# Predictions of a model fitted to DFT for known or invented materials

Calculations on AlInMo₂S₅O₂ (Pna2₁, no. 33) with ML-r²SCAN+rVV10 yield a hole density-of-states effective mass of 5 m₀.

With ML-r²SCAN+U, we obtain for Mg₂ZnNbO₆ (P1, no. 1) a hole density-of-states effective mass of 6 m₀.

With ML-r2SCAN, we obtain for Sc₄Ru₂PtMg (R3̄m, no. 166) a (ρλ)_max (worst transport axis) of 21 ×10⁻¹⁶ Ω m².

Calculations on TaV₁₀As₃C₆ (P4̄, no. 81) with ML-r2SCAN yield an imaginary part of the interband dielectric function at 1.25 eV of 38.

Calculations on AgBiBr₄ (P2/m, no. 10) with ML-r²SCAN+rVV10 shifted to the HSE06 gap yield a refractive index nc at 589 nm of 2.3.

With ML-r2SCAN, we obtain for Sn₄NSb₃ (Pmn2₁, no. 31) a density of 6.0 g/cc.

Calculations on TaNi₂Ru (I4̄m2, no. 119) with ML-r2SCAN yield a θ_Debye of 406 K.

Calculations on Sb₉SnTe₆ (Fmmm, no. 69) with ML-r²SCAN+rVV10 yield an imaginary part of the interband dielectric function at 1.5 eV of 61.

Calculations on Y₄Ni₃Ga₁₆ (P4/mmm, no. 123) with ML-r2SCAN yield an elastic stiffness constant C11 of 162 GPa.

Calculations on Mn₂ZrO₆ (P4₂/mnm, no. 136) with ML-r2SCAN yield an Eb (electron polaron) of 105 meV.

With ML-r²SCAN+rVV10, we obtain for BiCrSe2 (C2/c) a reflectance (λ = 650 nm) of 43 %.

With ML-r²SCAN+rVV10 and r²SCAN, we obtain for AgCdAlTe₃ (Cm, no. 8) a piezoelectric coefficient d33 maximized over crystal orientation of 3 pC/N.

With ML-r2SCAN, we obtain for Sc₉Fe₃Co₅Cu₁₂P₃ (P6̄2m, no. 189) a g(EF) of 0.49 per eV per atom.

With ML-r2SCAN, we obtain for Cu₉InBi₂ (P4/mmm, no. 123) a visible light transmission (VLT) through a 10 nm film of 26 %.

Calculations on W₄Sn₃ (I4/mmm, no. 139) with ML-r2SCAN yield an elastic stiffness constant C66 of 94 GPa.

With ML-r2SCAN, we obtain for Zn2Cr3Pd5 (Cmc21) a formation enthalpy with spin-orbit coupling of -0.3 eV atom⁻¹.

Calculations on C₁₀H₁₀BrNO₃S (P1̄, no. 2) with ML-r2SCAN yield a non-SOC r2SCAN band gap of 3.4 eV.

With ML-r²SCAN+U and HSE06, we obtain for Cs₃MnCl₇ (P4/mbm, no. 127) a highest polar LO phonon frequency of 373 cm⁻¹.

With ML-r²SCAN+rVV10, we obtain for NaSb (P212121) a cohesive energy including spin-orbit coupling of 2.4 eV atom⁻¹.

With ML-r2SCAN, we obtain for AgPtAsO₆ (C2/c, no. 15) a minimum lattice thermal conductivity of 1.0 W m-1 K-1.

With ML-r2SCAN, we obtain for Pt₄InGe₃ (Pmm2, no. 25) a vF,rms of 7.7 ×10⁵ m/s.

With ML-r²SCAN shifted to the HSE06 gap, we obtain for BaCdMgO₃ (Cmcm, no. 63) a direct optical absorption onset E_onset at 1 μm⁻¹ of 3.7 eV.

With ML-r2SCAN, we obtain for HgZn₂P₂ (I4/mmm, no. 139) (at 300 K) an anharmonic linewidth/frequency (heat-capacity-weighted, %) of 5.2.

With ML-r2SCAN, we obtain for a (001) slab of AlP₂ (C2/c, no. 15) an estimated E_gap at the surface of 0.8 eV.